Ca5YPt6 (Cmmm, no. 65) was studied in ML-r2SCAN, where its elastic constant C66 equals 32 GPa.